Estimated by a model fitted to DFT

| compound | functional | remark | work of separation W_sep [J/m²] |
|---|---|---|---|
| Zr3Te(100)/AgLaOS(001) junction | ML-predicted r²SCAN+rVV10 | this method failed a lab check: work of separation | 2.86 |
| Fe3Al2Si4(010)/NiMnSb(110) junction | ML-predicted r²SCAN+rVV10 | - | 2.59 |
| AgI(111)B/SrSi6N8(010) junction | ML-predicted r²SCAN+rVV10 | - | 0.43 |
| Nb2GaC(10-10)/PtGe(101) junction | ML-predicted r²SCAN+rVV10 | - | 2.17 |